Rough figures, taken from calculations and perturbed at random.

The approximate HSE06 functional places the migration barrier (along [0 0 1]) for Na migration by the interstitial mechanism in GeO2 (P3121, α-quartz, charge +1) (remark: 1 of the search's elastic bands or relaxations gave no result, which could hide a lower path) at 0.1 eV.
In this work, the migration barrier (in all three dimensions) for Zr migration by the interstitial mechanism in GaP (F-43m, zinc-blende, charge 0, unpaired electrons: 2) at the approximate r2SCAN level is about 1.67 eV.
Applied to Fe migration by the interstitial mechanism in Y2O3 (Ia-3, bixbyite, charge +3, unpaired electrons: 5), approximate HSE06 gives the migration barrier (in all three dimensions) as 1.11 eV.
In the approximate HSE06 description of interstitial copper diffusion in zinc-blende BAs (F-43m, charge state +1), the migration barrier (in all three dimensions) is about 0.8 eV.
The short answer is that the approximate r2SCAN migration barrier (in all three dimensions) for interstitial oxygen diffusion in zinc-blende ZnS (F-43m, charge state -2) is 1.78 eV.
Question: For interstitial nitrogen diffusion in diamond-cubic C (Fd-3m, charge state 0, unpaired electrons: 1), what is the migration barrier (in all three dimensions) in approximate r2SCAN? Answer: about 2.3 eV.
The migration barrier (in all three dimensions) obtained with approximate HSE06 for magnesium-vacancy-assisted migration of magnesium-site zinc in rock-salt MgO (Fm-3m, charge state -2) (remark: 1 of the search's elastic bands or relaxations gave no result, which could hide a lower path) is about 1.76 eV.
We consider interstitial sulfur diffusion in zinc-blende CdTe (F-43m, charge state 0) (remark: The final single points moved r2SCAN's barrier by +0.14 eV, so it depends on the k-points, or on which electronic state a run finds), for which the approximate HSE06 migration barrier (in all three dimensions) is about 0.2 eV.
We consider interstitial zirconium diffusion in hexagonal La2O3 (P-3m1, charge state +2, unpaired electrons: 2), for which the approximate HSE06 migration barrier (within the (0 0 1) plane) is about 1.96 eV.
The approximate r2SCAN result for the migration barrier (along [1 0 0]) of interstitial chromium diffusion in rutile GeO2 (P42/mnm, charge state +3, unpaired electrons: 3) is 1.30 eV.
For interstitial silicon diffusion in zinc-blende GaP (F-43m, charge state +2), approximate r2SCAN gives the migration barrier (in all three dimensions) as about 0.89 eV.
Based on approximate HSE06, the migration barrier (in all three dimensions) for O migration by the vacancy mechanism in SiC (F-43m, 3C, on C's site, paired with a vacancy of C, charge +2) is estimated at 4.94 eV.
The approximate r2SCAN number for the migration barrier (in all three dimensions) of titanium-vacancy-assisted migration of titanium-site nickel in rock-salt TiN (Fm-3m) is 2.9 eV.
According to approximate HSE06, the migration barrier (in all three dimensions) for interstitial cobalt diffusion in zinc-blende GaAs (F-43m, charge state +1, unpaired electrons: 2) (remark: The search reached its limit of time before it had tried every likely hop, so a lower path is likelier than usual) equals about 0.6 eV.
As for oxygen-vacancy-assisted migration of oxygen-site chlorine in hexagonal La2O3 (P-3m1, charge state +3) (remark: The guest and the vacancy have formal charges of one sign, so they may repel, and be kept together only by the definition; In r2SCAN a form with the empty site further from the guest, or the host further rearranged, lies up to 0.2 eV below the lowest compact form), the migration barrier (within the (0 0 1) plane) with approximate HSE06 comes out at about 0.88 eV.
